Estimates, from a fitted model

# ML-estimated relative permittivity; ML-estimated melting temperature [kelvins]; ML-estimated atomic volume [Å³]
Bi0.53Er0.47VO4 (I41/amd, No. 141), 23 1614 13.78
Ba2Al3NdO8, 14 2012 15.15
Yb0.8In1.2Se3, 16 1276 26.7
Ta2ZnZrO8, 26 1931 11.50
CoBa2Ge2S7 (P-421m, No. 113), 9 1336 25.4
Cu3NiO6H6Br2, 6.9 841 11.25
tungsten tetrafluoride (WF4), 6.0 701 13.07
Pb0.96Sn0.04Te (Fm-3m, No. 225), 410 1175 33.2
BaSiSe3, 11 1277 28.8
CuTaLiO4, 18 1504 10.47
scandium(III) selenide (Sc2Se3), 20 1813 23.9
NbTiTbO6, 28 2015 12.17
ZnNbLiS4 (P4322, No. 95), 14 1157 19.87
Ti3SnO8, 47 1871 10.76
Sr3Nb2O8, 14 2003 15.30
Ba2YNb0.9Ta0.1Ce0.016O6.032, 43 2684 15.01